Estimates for ideal, clean interfaces

[surrogate r2SCAN+rVV10] TaO₂(110) [P4₂/mnm]/PtSi(100) [Pnma] junction: work per unit area to separate the interface into two free surfaces = 1.68 J/m2